Estimates for ideal, clean interfaces

## Cmce KO(110) on Fm-3m Na2O(110)
ML-r2SCAN+rVV10 results
work of interfacial separation: 0.5 J/m^2

## P63/mmc Tb(0001) on R-3m KSmS2(10-14)
ML-r2SCAN+rVV10 results
remark: this method failed a lab check: work of separation
work of interfacial separation: 1.5 J/m^2

## Fm-3m ThGe(100) on R-3m Sb(01-15)
ML-r2SCAN+rVV10 results
work of interfacial separation: 1.1 J/m^2

## hexagonal Nb$_4$AlC$_3$ (0001) deposited on tetragonal V$_5$Si$_3$ (101)
ML-r2SCAN+rVV10 results
work of interfacial separation: 4.5 J/m^2